Calculated results with some random noise added

Crystal  Space group  Case  Functional  Remark  Result
HfZrO4  Pc  one Sc atom in place of a host Hf atom paired with Sr at a site normally held by Hf at nearest-neighbour distance, an ordered alloy  approximate HSE06  the host may rearrange around Sc_Hf–Sr_Hf(+1)  thermodynamic charge transition level (+1/0) from the valence band 0.07 eV
Nb  Im-3m  Ga on Nb moving with a neighbouring V_Nb, bcc  approximate r2SCAN  -  migration barrier (in all three dimensions) 0.71 eV
diamond-cubic Ge  Fd-3m  complex of C at a Ge site and a Li atom at an interstitial site  approximate HSE06  -  charge-neutral pair binding energy 0.28 eV
polar orthorhombic HfO2  Pca21  Si substituting for Hf paired with an O vacancy  approximate HSE06  -  pair binding energy (Si_Hf(-2) + v_O(0) → Si_Hf–v_O(-2)) 0.91 eV
alpha-quartz SiO2  P3221  nearest-neighbor pair of a V_O vacancy and a Zr atom occupying a Si site  approximate HSE06  Zr_Si–v_O(+2) may not be converged  binding energy (positive if they attract) (Zr_Si(0) + v_O(+2) → Zr_Si–v_O(+2)) 2.01 eV
zinc-blende GaSb  -  nearest-neighbor pair of interstitial H and Te on the Sb site  approximate HSE06  the host may rearrange around Te_Sb–H_i(0); at or just beyond a band edge in HSE06  transition level for +2/0 relative to the VBM -0.23 eV
InGaZnO4  P2/m  Li_Zn-V_In complex, an ordered alloy  approximate HSE06  the host may rearrange around Li_Zn–v_In(-1); Li_Zn–v_In can rearrange into a lower defect  -1/-3 thermodynamic level (from VBM) 2.03 eV
β-Ga2O3  -  C on O's site next to interstitial H  approximate HSE06  -  energy released by the reaction C_O(0) + H_i(+1) → C_O–H_i(+1) -0.3 eV
alpha-Al2O3  -  Mg_Al-Zr_Al complex  approximate HSE06  -  binding energy (positive if they attract) (between neutral defects) 6.24 eV
wurtzite GaN  P63mc  Si-on-Ga substitution with interstitial H as its nearest neighbour  approximate HSE06  -  transition level above valence band (+2/0) 2.29 eV
2H-MoS2  P63/mmc  complex of C substituting for S and the S vacancy  approximate HSE06  -  binding energy (Fermi level at the valence band's top) 1.58 eV
cubic diamond (C)  -  Si at a site normally held by C and B on the C sublattice on neighbouring sites  approximate HSE06  -  binding energy (positive if they attract) (B_C(-1) + Si_C(0) + h⁺ → B_C–Si_C(0)) 0.51 eV